Machine-learning estimates, not calculations

Formula & Space group & System & Functional & Result \\
\hline
SiC & P63mc & Ti migration by the vacancy mechanism, 4H, on C's site, paired with a vacancy of C, charge -2 & ML-predicted HSE & migration barrier 4.12 eV \\
theta-aluminium oxide & - & pair made of silicon replacing oxygen and carbon replacing oxygen & ML-predicted HSE & binding energy E$_{b}$ (energy released on pairing) for Fermi level in the middle of the gap 2.83 eV \\
GaN (gallium(III) nitride) & - & pair made of the nitrogen self-interstitial and carbon replacing nitrogen & ML-HSE & binding energy E$_{b}$ (energy released on pairing) for ($\mathrm{C_{N}}$–$\mathrm{N_{i}}$)$^{2+}$ from $\mathrm{C_{N}}^{0}$ + $\mathrm{N_{i}}^{2+}$ 3.02 eV \\
tetragonal zirconium oxide & - & migration of the manganese interstitial, net charge 0 & estimated r²SCAN & migration barrier 1.21 eV \\